## Ga₆Sr₅O₁₄ in P2₁/c, Er incorporated on the Ga sublattice
an ML model of the study of a defect (r2SCAN, against HSE06's band edges) results
remark: further charges may be stable
defect formation energy E_f (E_F at midgap, most favorable chemical potentials): 0.95 eV

## ordered InP₀.₅Sb₀.₅ in I4̄2d, Sb interstitial
ML-r2SCAN+rVV10 with HSE06 band edges results
remark: further charges may be stable
donor level (+/0) above E_v: 0.50 eV

## AlMn₃Mg₂S₈ in C2/m
ML-PBEsol results
formation energy from the elements: -0.85 eV/atom

## KTaO3/BiAlO3 on BaHf0.25Ti0.75O3(001)
an ML model of a dielectric-dependent hybrid with spin–orbit coupling results
remark: this method failed a lab check
valence band discontinuity ΔE_v (positive if higher in KTaO₃): -0.57 eV

## TaTi₄Cu₃O₁₂ in P6₃/mcm, neutral O-site vacancy, O-rich chemical potentials
ML-r²SCAN results
defect formation enthalpy ΔH_f: 4.70 eV

## SrSi(BO3)2 in Ibam
ML-r²SCAN results
electronic dielectric permittivity ε_el (r2SCAN meta-GGA): 2.74

## Co₄Mg₃La₄Si₂ in P3̄
ML-r²SCAN results
formation energy from the elements: -0.23 eV/atom

## BaNdSn2S6 in Pmc21
ML-r²SCAN results
formation energy from the elements: -1.38 eV/atom

## amorphous Sb46Se39Te15
ML-r2SCAN with HSE06's shift results
remark: a learned potential made the glass; this method failed a lab check
predicted Tauc optical gap: 0.87 eV

## junction between In₀.₁₂₅Al₀.₆₈₇₅Ga₀.₁₈₇₅As₀.₅₆₂₅P₀.₄₃₇₅ and In₀.₃₁₂₅Al₀.₂₅Ga₀.₄₃₇₅P, strained to AlAs (001)
ML-HSE06 with spin–orbit coupling results
remark: this method failed a lab check
valence band discontinuity ΔE_v (positive if higher in In₀.₁₂₅Al₀.₆₈₇₅Ga₀.₁₈₇₅As₀.₅₆₂₅P₀.₄₃₇₅): 0.01 eV

## glassy SiLaOxNy (Si:La = 75:25, O:N = 72:28)
ML-r2SCAN+rVV10 results
remark: a learned potential made the glass
ΔE_form: -2.61 eV/atom

## junction between Al₀.₉₃₇₅Ga₀.₀₆₂₅As₀.₅₆₂₅P₀.₄₃₇₅ and GaAs₀.₇₅P₀.₂₅, strained to InP (110)
ML-HSE06 with spin–orbit coupling results
remark: this method failed a lab check
valence band discontinuity ΔE_v (positive if higher in Al₀.₉₃₇₅Ga₀.₀₆₂₅As₀.₅₆₂₅P₀.₄₃₇₅): -0.55 eV

## Al₆Sc₄MgO₁₆ in P2/c
ML-r²SCAN results
electronic dielectric permittivity ε_el (r2SCAN meta-GGA): 3.37

## AgBi₃O₁₀P₂ in P1, Cl incorporated on the O sublattice
ML-r2SCAN with HSE06 band edges results
remark: further charges may be stable
acceptor level (0/-) above E_v: 2.82 eV

## amorphous Sn64In13Hf13Ga10 oxide
ML-r2SCAN+rVV10 results
remark: a learned potential made the glass
density ρ: 6.91 g/cm3

## junction between β-LaIn₀.₂₅Ga₀.₇₅O₃ and β-Al₀.₅In₀.₂₅Ga₁.₂₅O₃, strained to β-Al₀.₇₅In₀.₅Ga₀.₇₅O₃ (001)
an ML model of a dielectric-dependent hybrid with spin–orbit coupling results
remark: this method failed a lab check
conduction band discontinuity ΔE_c (positive if higher in β-Al₀.₅In₀.₂₅Ga₁.₂₅O₃): -0.64 eV

## AlAs0.4375Sb0.5625/In0.6875Ga0.3125P on Al0.125Ga0.875As(001)
ML-HSE06 with spin–orbit coupling results
remark: this method failed a lab check
valence band discontinuity ΔE_v (positive if higher in AlAs₀.₄₃₇₅Sb₀.₅₆₂₅): 0.72 eV

## AlTa/amorphous hafnium oxide
ML-r²SCAN results
remark: a learned potential made the glass
work of separation W_sep without relaxation: 2.23 J/m^2

## zinc selenide (001)/Mg₂Au interface
ML-r²SCAN results
interfacial energy: -0.14 J/m^2

## GaSrTe₂ in Cc, calculated at 300 K
ML-r2SCAN+rVV10 results
isotope-pure lattice thermal conductivity (LTC): 0.69 W/(m K)

## CuAu(101) on MgO(110) (rock salt structure)
ML-r2SCAN+rVV10 with HSE06 band edges results
n-type Schottky barrier height: 3.45 eV

## Co(NO3)2·2H2O in P21/c
ML-r2SCAN+U results
electron band mass: 9.3 mₑ

## Ag(001) on LiTaO3(11−20) (lithium niobate structure)
ML-r2SCAN+rVV10 with HSE06 band edges results
n-type Schottky barrier height: 1.14 eV

## AuCaO₂ in C2/m, Au vacancy migration, ion charge: 1, path: the easiest
ML-r2SCAN on a learned potential's paths results
diffusion barrier: 1.39 eV